| Compound | Functional | Remark | Result |
|---|---|---|---|
| interface of ZnS0.0625Se0.9375 with Hg0.1875Mg0.8125S, (001) orientation, at the in-plane lattice constant of ZnTe | ML-HSE06+SOC | this method failed a lab check | valence band offset Ev(ZnS0.0625Se0.9375) − Ev(Hg0.1875Mg0.8125S) 0.96 eV |
| interface of Si0.875Ge0.0625Sn0.0625 with GaP0.5Sb0.5, (110) orientation, at the in-plane lattice constant of Ge | ML-HSE06+SOC | this method failed a lab check | valence band offset Ev(Si0.875Ge0.0625Sn0.0625) − Ev(GaP0.5Sb0.5) -0.30 eV |